Approximate values from a learned model (not calculations)

We ran ML-HSE06 on CaMgSi₂P₄ [I4̄, No. 82] and found that its estimated band gap is 1.86 eV.